## amorphous As36Si11Ge3S50
an ML model of a learned potential results
mass density (ρ): 2.77 g/cc

## niobium trisulphide in P-1, No. 2, F replacing S (FS)
ML-DD-RSH-CAM results
remark: further charges may be stable
(+1/0) thermodynamic transition level above the valence band edge: 0.33 eV

## Cd3In2Te6 in C2, No. 5
ML-r2SCAN+rVV10 results
ΔHf: -0.47 eV atom⁻¹

## (0 0 1)-oriented GeMnSe surface in P4/nmm, No. 129
ML-DFT-r2SCAN results
E_vac − EF: 5.05 eV

## La6FeCoSn2 in P4/mmm
ML-DFT-r2SCAN results
shear elastic modulus: 26.9 GPa

## trigonal HfS2 (0001) grown on rhombohedral RbLuSe2 (0001)
ML-r2SCAN+rVV10 with HSE06 band edges results
valence band step from RbLuSe2 to HfS2: -1.45 eV

## HfIr2Ag2 in I4/mmm
ML-DFT-r2SCAN results
shear elastic modulus: 67 GPa

## Ge15As5Sb13Se67 glass (at.%)
ML-r2SCAN with HSE06's shift results
remark: a learned potential made the glass; this method failed a lab check
predicted Tauc-plot optical bandgap: 1.65 eV

## Hf4Os3Zn in P4/mmm, No. 123
ML-DFT-r2SCAN results
predicted energy band gap: 0.00 eV

## CrTiF6 in C2/m, (001) surface, from the bulk band edges
ML-r2SCAN+U results
ionisation energy: 6.35 eV

## K3MoO3(PO4) in C2/m, (001) surface
ML-DFT-r2SCAN results
ionisation energy: 5.97 eV

## (1 1 1)-oriented Ag3Au surface in Pm-3m, No. 221
ML-DFT-r2SCAN results
r²SCAN ΔE_ads(O): 1.91 eV